Formula & Theory & Remark & Result \\
\hline
NaCl(110) (Fm3̄m)/KMnF₃(110) (Pm3̄m) interface, lattice match 2 & ML-r2SCAN+rVV10 with HSE06 band edges & - & VBO (NaCl relative to KMnF₃) -1.5 eV \\
SrGa₂Te₄(010) (Cccm)/Al₂O₃(0001) (R3̄c) interface & ML-r2SCAN+rVV10 with HSE06 band edges & - & VBO (SrGa₂Te₄ relative to Al₂O₃) 2.9 eV \\
La₂Zr₂O₇(110) (Fd3̄m)/SrZn₂As₂(0001) (P3̄m1) interface & ML-r2SCAN+rVV10 with HSE06 band edges & - & VBO (La₂Zr₂O₇ relative to SrZn₂As₂) -3.3 eV \\
Pnma CaSnO3(100) on I-42d ZnCN2(110) & ML-r2SCAN+rVV10 with HSE06 band edges & - & VBO (CaSnO₃ relative to ZnCN₂) -1.3 eV \\
NdSF(001) (P4/nmm)/NaCl(100) (Fm3̄m) interface, lattice match 2 & ML-r2SCAN+rVV10 with HSE06 band edges & 4f levels left out & VBO (NdSF relative to NaCl) 1.6 eV \\
Pm-3m BaZrO3(100) on Cmcm InI(001) & ML-r2SCAN+rVV10 with HSE06 band edges & - & VBO (BaZrO₃ relative to InI) -2.4 eV \\
Fm-3m NaI(110) on P21/m TiS3(10-1), fit 2 & ML-r2SCAN+rVV10 with HSE06 band edges & - & VBO (NaI relative to TiS₃) -0.7 eV \\
CdS(112̄0) (P6₃mc)/Si(110) (Fd3̄m) interface & ML-r2SCAN+rVV10 with HSE06 band edges & - & VBO (CdS relative to Si) -1.5 eV \\
P3121 GeO2(10-11) on F-43m CdTe(111)B & ML-r2SCAN+rVV10 with HSE06 band edges & - & VBO (GeO₂ relative to CdTe) -3.2 eV \\
Ca₅P₃O₁₂F(101̄1) (P6₃/m)/SiO₂(101̄0) (P3₂21) interface, lattice match 4 & ML-r2SCAN+rVV10 with HSE06 band edges & - & VBO (Ca₅P₃O₁₂F relative to SiO₂) 1.1 eV \\
Ca₃SiO(110) (Pnma)/MoS₂(0001) (R3m) interface & ML-r2SCAN+rVV10 with HSE06 band edges & - & VBO (Ca₃SiO relative to MoS₂) 1.2 eV \\
PbF₂(110) (Fm3̄m)/AlGaAs₂(001) (P4̄m2) [zincblende (100)] interface & ML-r2SCAN+rVV10 with HSE06 band edges & - & VBO (PbF₂ relative to AlGaAs₂) -3.2 eV \\
Fddd Ag2SO4(001) on Pnma BiCuS2(100), fit 2 & ML-r2SCAN+rVV10 with HSE06 band edges & - & VBO (Ag₂SO₄ relative to BiCuS₂) -1.2 eV \\
Pnma NdScO3(001) on I41/amd TiO2(101) & ML-r2SCAN+rVV10 with HSE06 band edges & 4f levels left out & VBO (NdScO₃ relative to TiO₂) 0.4 eV \\
P21/c TlAsS2(001) on I4/mmm Sr2ZnN2(001) & ML-r2SCAN+rVV10 with HSE06 band edges & - & VBO (TlAsS₂ relative to Sr₂ZnN₂) -1.2 eV \\
GeSe(100) (Pnma)/Ta₃N₅(001) (Cmcm) interface & ML-r2SCAN+rVV10 with HSE06 band edges & - & VBO (GeSe relative to Ta₃N₅) 1.0 eV \\
GdInO₃(101̄0) (P6₃cm)/MgF₂(100) (P4₂/mnm) interface & ML-r2SCAN+rVV10 with HSE06 band edges & 4f levels left out & VBO (GdInO₃ relative to MgF₂) 3.7 eV \\
BAs(110) (F4̄3m)/CaGeN₂(001) (I4̄2d) interface & ML-r2SCAN+rVV10 with HSE06 band edges & - & VBO (BAs relative to CaGeN₂) 1.5 eV \\
GaAs(100) (F4̄3m)/YCuO₂(112̄0) (P6₃/mmc) interface & ML-r2SCAN+rVV10 with HSE06 band edges & - & VBO (GaAs relative to YCuO₂) 1.9 eV \\
Fm-3m BaF2(110) on F-43m ZnS(110) & ML-r2SCAN+rVV10 with HSE06 band edges & - & VBO (BaF₂ relative to ZnS) -3.8 eV \\
NiSi₃P₄(102) (I4̄2m)/RuAs₂(010) (Pnnm) interface, lattice match 2 & ML-r2SCAN+rVV10 with HSE06 band edges & - & VBO (NiSi₃P₄ relative to RuAs₂) 0.7 eV \\
CaHI(001) (P4/nmm)/Li₂CeN₂(0001) (P3̄m1) interface & ML-r2SCAN+rVV10 with HSE06 band edges & - & VBO (CaHI relative to Li₂CeN₂) -3.1 eV \\
Fm-3m PbSe(100) on P4/nmm NaMgAs(001) & ML-r2SCAN+rVV10 with HSE06 band edges & - & VBO (PbSe relative to NaMgAs) 0.1 eV \\
P-3m1 SrMg2Bi2(0001) on Fd-3m Ge(110) & ML-r2SCAN+rVV10 with HSE06 band edges & - & VBO (SrMg₂Bi₂ relative to Ge) 0.0 eV \\
ZnTe(110) (F4̄3m)/CaZn₂As₂(0001) (P3̄m1) interface, lattice match 2 & ML-r2SCAN+rVV10 with HSE06 band edges & - & VBO (ZnTe relative to CaZn₂As₂) -0.6 eV \\
La₂O₃(0001) (P3̄m1)/NiFe₂O₄(011) (Imma) [spinel (111)] interface, lattice match 3 & ML-r2SCAN+rVV10 with HSE06 band edges & - & VBO (La₂O₃ relative to NiFe₂O₄) -0.7 eV \\
R-3 CaMgC2O6(10-11) on Pna21 CdP2(010), fit 3 & ML-r2SCAN+rVV10 with HSE06 band edges & - & VBO (CaMgC₂O₆ relative to CdP₂) -3.6 eV \\
PbI₂(0001) (P6₃mc) [4H polytype]/MgO(100) (Fm3̄m) interface & ML-r2SCAN+rVV10 with HSE06 band edges & - & VBO (PbI₂ relative to MgO) -0.2 eV \\
Fd-3m Si(110) on P63/mmc CuAlO2(10-10) & ML-r2SCAN+rVV10 with HSE06 band edges & - & VBO (Si relative to CuAlO₂) 1.4 eV \\
Rb₂O(111) (Fm3̄m)/SrBi₂O₄(100) (C2/m) interface & ML-r2SCAN+rVV10 with HSE06 band edges & - & VBO (Rb₂O relative to SrBi₂O₄) 1.8 eV \\
HfO₂(100) (Pca2₁)/ZrCoBi(100) (F4̄3m) interface & ML-r2SCAN+rVV10 with HSE06 band edges & - & VBO (HfO₂ relative to ZrCoBi) -3.8 eV \\
P2/c LuTaO4(11-1) on I4/mmm SrO2(001) & ML-r2SCAN+rVV10 with HSE06 band edges & - & VBO (LuTaO₄ relative to SrO₂) -1.0 eV \\